Estimates, from a fitted model

Columns: ML-estimated modulus of compression [GPa]; ML-estimated volume per atom [Å³]; ML-estimated Debye temperature [K]; ML-estimated highest optical mode frequency [cm⁻¹]; ML-estimated heat conductivity [W/(m K)]
Ho<sub>2</sub>Hf<sub>4</sub>N<sub>6</sub>C 217 12.39 490 706 13.1
ZrRh2Al9 (space group P6/mmm) 118 16.09 460 413 16.9
CuBrCl 14.3 23.9 150 347 1.71
Cd1.92Ti0.75Hf0.29O4 153 12.32 380 718 1.84
Eu<sub>2</sub>FeO<sub>4</sub> 137 13.53 370 569 3.81
YCr<sub>3</sub>B<sub>4</sub>O<sub>12</sub> 192 9.53 700 1315 7.6
SrHf<sub>2</sub>O<sub>5</sub> 153 13.37 440 779 3.32
Ba<sub>2</sub>CeO<sub>4</sub> 86 18.40 330 519 2.16
Ru<sub>0.98</sub>Mo<sub>0.02</sub>PbO<sub>3</sub> 176 12.43 320 626 2.81
Nb<sub>2</sub>PbO<sub>7</sub> 134 12.68 380 863 2.17
NaIr(SiO<sub>3</sub>)<sub>2</sub> (space group C2/c) 122 10.92 500 1034 6.0
GdNi2O2 140 12.36 350 495 10.8
Ga<sub>0.98</sub>Bi<sub>0.02</sub> 59 19.39 280 221 33.6
Mg3Sb1.98S0.02 38.8 26.2 230 254 1.58
Ho2Ge4O6Li 95 14.66 360 733 3.51
TmRu<sub>4</sub>Sb<sub>12</sub> 102 23.1 260 241 2.22